According to ML-r²SCAN, Ca₅Ge₆ (space group Cmmm) has a lowest plasmon of 13.5 eV.

At the ML-r²SCAN level, La2CuSiAl6 (space group P4mm) shows a lowest plasmon of 13.9 eV.

At the ML-r²SCAN level, Hf2BaTaB4 (space group P2/m) shows a lowest plasmon of 16.0 eV.

At the ML-r²SCAN level, Sn₂Mg₄In₃Al (space group P-4m2) shows a lowest plasmon of 12.1 eV.

At the ML-r²SCAN level, AgAu₃Zn₁₂ (space group R32) shows a lowest plasmon of 11.6 eV.

At the ML-r²SCAN level, NbV₆Ru₅ (space group Cmmm) shows a lowest plasmon of 10.4 eV.

At the ML-r²SCAN level, Ca₂Lu₃Al₃In₄Au₇ (space group P1) shows a lowest plasmon of 12.2 eV.

According to ML-r²SCAN, Ca₁₆HfMg₂Sc₃Pt₆ (space group P3m1) has a lowest plasmon of 10.1 eV.